glassy Ca₆₀Ge₃₄Sr₆ was studied in ML-r²SCAN (remark: a learned potential made the glass), where its mass density equals 2.73 g/cm3.